ML estimates for possibly hypothetical materials (not calculations):

Calculations on a-La₀.₅₈Ta₀.₂Hf₀.₁₇Si₀.₀₅O₁.₈₁ with ML-r²SCAN+rVV10 (remark: a learned potential made the glass) yield a formation energy of -3.61 eV/atom. With ML-r²SCAN+rVV10, we obtain for a-Zr₀.₈₁Ta₀.₁₉Ox (remark: a learned potential made the glass) a formation energy of -3.54 eV/atom. Calculations on Co₀.₄₇Nb₀.₂₈P₀.₂₅ metallic glass with ML-r2SCAN meta-GGA (remark: a learned potential made the glass) yield a formation energy of -0.39 eV/atom. With ML-r2SCAN meta-GGA, we obtain for Ni₀.₈P₀.₁₈Co₀.₀₂ metallic glass (remark: a learned potential made the glass) a formation energy of -0.20 eV/atom. Calculations on a-Se₀.₄₆Sn₀.₄Ga₀.₁₄ with ML-r²SCAN+rVV10 (remark: a learned potential made the glass) yield a formation energy of -0.29 eV/atom. Calculations on amorphous Ta58La42 oxide with ML-r²SCAN+rVV10 (remark: a learned potential made the glass) yield a formation energy of -3.39 eV/atom. With ML-r²SCAN+rVV10, we obtain for amorphous silicon boron aluminum oxynitride (Si₀.₇₇B₀.₁₇Al₀.₀₆O₁.₃₇₁N₀.₃₄₃) (remark: a learned potential made the glass) a formation energy of -2.46 eV/atom. With ML-r²SCAN+rVV10, we obtain for a-Zn₀.₅₂Te₀.₂₉Ti₀.₁₉O₁.₄₈ (remark: a learned potential made the glass) a formation energy of -1.86 eV/atom. With ML-r²SCAN+rVV10, we obtain for a-Bi₀.₃₇Ta₀.₂₄Ti₀.₂₄La₀.₁₅O₁.₈₆ (remark: a learned potential made the glass) a formation energy of -2.69 eV/atom. With ML-r2SCAN meta-GGA, we obtain for amorphous Y46Co29Si25 (remark: a learned potential made the glass) a formation energy of -0.36 eV/atom. With ML-r²SCAN+rVV10, we obtain for a-Se₀.₇Sb₀.₂₁Ge₀.₀₉ (remark: a learned potential made the glass) a formation energy of -0.13 eV/atom. With ML-r²SCAN+rVV10, we obtain for a-Zn₀.₃₉Ge₀.₂₆In₀.₁₈Te₀.₁₇O₁.₅₂ (remark: a learned potential made the glass) a formation energy of -1.65 eV/atom.